1. orthorhombic YbMgAu in Pnma: ML-r²SCAN phonon-limited resistivity at 300 K 16.7 μΩ cm
2. hexagonal Li2Ni4O5 in P63mc: ML-r2SCAN+U+rVV10 predicted band gap 3.21 eV
3. triclinic K3Ca2NpGe2Se5S6 in P-1: ML-r2SCAN+rVV10 hole mass 8.2 m_e
4. GaSb(110) covered by Ti2Ga: ML-r2SCAN with HSE06 band edges (remark: this method failed a lab check) electron barrier 0.27 eV
5. a-HfO2 with a largely disordered HfCu overlayer, with 2 interfacial O atoms per nm²: ML-r²SCAN (remark: a learned potential made the glass; this method failed a lab check) effective work function 3.62 eV
6. a-Al2O3 with a largely disordered TlRe overlayer, with 7 interfacial O atoms per nm²: ML-r²SCAN (remark: a learned potential made the glass; this method failed a lab check) effective work function 4.94 eV
7. tetragonal SnBr2F2 in I4/mmm: ML-HSE energy of formation -1.51 eV/atom
8. RhNiTe4 in bilayer form: ML-r2SCAN+rVV10 (remark: this method failed a lab check) work of separation 0.743 J/m²
9. tetragonal AcCuSb2 in P4/nmm: ML-r2SCAN+rVV10 predicted band gap 0.00 eV
10. monoclinic Ag2HgSiTeS3 in Cm: ML-r2SCAN+rVV10 (remark: without LO-TO splitting) top optical phonon 504 cm-1
11. tetragonal Cs2Rb3Ga5Sn5Te20 in P4/n, temperature: 300: ML-r2SCAN+rVV10 mean lattice thermal conductivity with one isotope of each element at 300 K by the Boltzmann equation in r2SCAN 0.302 W/(m K)
12. amorphous Sn78W11Zn11 oxide: ML-r2SCAN with HSE06's shift (remark: a learned potential made the glass; this method failed a lab check) predicted Tauc gap 2.86 eV
13. cubic LaAlO3(110) with a cubic ErAs(100) overlayer: ML-r2SCAN+rVV10 with HSE06 band edges (remark: this method failed a lab check; 4f levels left out) electron barrier 0.89 eV
14. monoclinic La(SH)S in C2/c, neutral Va(S) defect, S-rich: ML-r²SCAN defect formation energy 1.93 eV
15. monoclinic NiGaO3(10-1) in P21/c: ML-r2SCAN+rVV10 ionization energy 6.43 eV
16. monoclinic Ni6Al3Sb in C2: ML-r²SCAN predicted band gap 0.00 eV
17. amorphous Hf0.8In0.2O1.9 on InGaAs2: ML-r2SCAN with hybrid band edges (remark: a learned potential made the glass; this method failed a lab check) electron barrier 2.06 eV
18. rhombohedral InVF6 in R-3: ML-r²SCAN hole mass 21.7 m_e
19. Sb2O2S in P21/m, Sb migration by the vacancy mechanism, charge: 2, path: the easiest: ML-HSE06 on a learned potential's paths migration barrier 0.92 eV
20. monoclinic Ba3Sn2As4(001) in C2/c, from the bulk band edges: ML-r2SCAN+rVV10 ionization energy 3.79 eV
21. monoclinic C4H12N2O9SU in C2/m: ML-GW (G0W0 from HSE06) predicted band gap 6.45 eV
22. monoclinic YAu8Sc7S16(100) in Pm, from the bulk band edges: ML-r²SCAN ionization energy 5.69 eV
23. manganese in platinum at 900 K: ML-r²SCAN free energy of segregation to grain boundaries 0.09 eV
24. a-SiO2 with a crystalline Nb3YN4 overlayer: ML-r²SCAN (remark: a learned potential made the glass; this method failed a lab check) effective work function 3.44 eV